compound & space group & functional & elastic stiffness C13 [GPa] \\
\hline
tetragonal Cu2InTaSe5 & I-4 & ML-r²SCAN+rVV10 & 21 \\
GaAgGeW2O10 & P-1 & ML-r²SCAN & 79 \\